Output of a DFT surrogate (not calculations)

I23 Bi12SiO20(110) on P4/nmm WO3(001) by ML-r2SCAN+rVV10 with HSE06 band edges → ΔEv (Bi12SiO20 relative to WO3) 1.39 eV
Ce3NS3 (Pnma, no. 62) by ML-GGA-PBEsol → B0 68 GPa
gillardite (Cu3Ni(OH)6Cl2), (0001) slab by ML-r2SCAN+U → ionization potential (IP) 6.33 eV
yttrium orthovanadate (100) with a sodium(110) overlayer by ML-r2SCAN+rVV10 (remark: this method failed a lab check) → work of separation 0.76 J/m^2
ordered CdGeAs0.5P1.5 (C2, no. 5), lithium interstitial defect by an ML model of the study of a defect (r2SCAN, against HSE06's band edges) (remark: further charges may be stable) → formation energy of the defect with the Fermi level at mid-gap, under growth conditions that favour it 0.68 eV
amorphous Ni59Ta5Si36 (at.%) by ML-r²SCAN (remark: a learned potential made the glass) → ρ 7.78 g cm⁻³
CaMnSe2 (P-4m2, no. 115), temperature: 300 by ML-r²SCAN → isotropic average of the lattice thermal conductivity tensor at 300 K without isotopic disorder (phonon Boltzmann equation, r2SCAN meta-GGA) 4.6 W m-1 K-1
Lu2FeVO7 (Imma, no. 74) by ML-r2SCAN+U → effective mass of holes 1.85 m_e
Pm-3m Ca3SnO(100) on P-6m2 WC(11-20) by ML-r2SCAN+rVV10 (remark: this method failed a lab check) → work of separation 2.27 J/m^2
TlZr2O2 (I4/mmm, no. 139) by ML-r²SCAN → ΔHf -2.22 eV/atom
vanadium disulfide/ML zirconium disulfide by ML-r2SCAN+rVV10 with HSE06 band edges (remark: this method failed a lab check) → Schottky barrier Φn 0.59 eV
P4/mbm Nb3B2(100) on Pnma Ru4Ge3(010) by ML-r2SCAN+rVV10 (remark: this method failed a lab check) → work of separation 4.59 J/m^2